Machine-learning estimates, not calculations

P6/mmm TaB2(10-11) on I4/mmm Gd2BiO2(101); ML-predicted r2SCAN+rVV10; ideal work of separation: 1.62 J/m²
Ibam Ti6Ge5(010) on Pnma GeSe(001); ML-predicted r2SCAN+rVV10 (remark: this method failed a lab check: work of separation); ideal work of separation: 1.39 J/m²
Fm-3m Al(110) on Im-3m W(100); ML-predicted r2SCAN+rVV10; ideal work of separation: 4.97 J/m²
AgMg(110) on top of OsB2(210) (ruthenium diboride structure); ML-predicted r2SCAN+rVV10 (remark: this method has passed no lab check, and failed one on pairs that react); ideal work of separation: 2.44 J/m²
Im-3m W(110) on P-6m2 WC(10-10); ML-predicted r2SCAN+rVV10; ideal work of separation: 5.9 J/m²
P21/m MoTe2(001) on P3121 BeF2(01-11); ML-predicted r2SCAN+rVV10 (remark: this method failed a lab check: work of separation); ideal work of separation: 0.23 J/m²
Pnma InSbS3(001) on Fm-3m YN(100); ML-predicted r2SCAN+rVV10; ideal work of separation: 0.72 J/m²
I4/mmm Pt2Si(100) on C2/c Ba2ZnO3(001); ML-predicted r2SCAN+rVV10 (remark: this method failed a lab check: work of separation); ideal work of separation: 1.52 J/m²
Sc(0001) on top of MoSi2(101) (molybdenum disilicide structure); ML-predicted r2SCAN+rVV10 (remark: this method has passed no lab check, and failed one on pairs that react); ideal work of separation: 3.99 J/m²
Pm-3m SrTiO3(110) on Immm LiC(101); ML-predicted r2SCAN+rVV10; ideal work of separation: 0.68 J/m²
Zr(0001) on top of CoO-terminated PtCoO2(01−11) (delafossite structure); ML-predicted r2SCAN+rVV10 (remark: this method has passed no lab check, and failed one on pairs that react); ideal work of separation: 4.97 J/m²
Pm-3n Mo3Ge(110) on P4/mmm NbIr(101); ML-predicted r2SCAN+rVV10; ideal work of separation: 4.54 J/m²